Formula & Space group & Functional & Result \\
\hline
copper cadmium germanium sulfide & Pna2$_{1}$ & ML-r2SCAN + SOC & valence-band spin splitting 0.04 meV \\
PdZrNb & P2$_{1}$/m & ML-r2SCAN & mean ε2 over 800–2500 nm (interband only, no Drude term) 49.7 \\